## BaGeS3 (space group P2_1/c, monoclinic), neutral vacant sulfur site, S-rich
ML-r²SCAN results
formation energy: 1.23 eV

## LaPt3Si (space group I4mm, tetragonal), neutral vacant platinum site, Pt-rich
ML-r²SCAN results
formation energy: 1.57 eV

## Rb2Dy2Au6S7 (space group P-1, triclinic), neutral vacant gold site, Au-rich
ML-r²SCAN results
formation energy: 0.97 eV

## KSr28Tl3Sn6Te18 (space group P-1, triclinic), neutral vacant tellurium site, Te-rich
ML-r²SCAN+rVV10 results
formation energy: 4.34 eV

## K2AgNbTe4 (space group Fddd, orthorhombic), neutral vacant silver site, Ag-rich
ML-r²SCAN+rVV10 results
formation energy: 1.12 eV

## Mg4Ta2O9 (space group P-3c1, trigonal), neutral vacant oxygen site, O-rich
ML-r²SCAN results
formation energy: 6.64 eV

## BaGaGe (space group P-6m2), neutral Ga vacancy, Ga-rich
ML-r²SCAN results
formation energy: 0.80 eV

## SrCa2Pd2Pt7 (space group R-3m, rhombohedral), neutral vacant calcium site, Ca-rich
ML-r²SCAN results
formation energy: 3.81 eV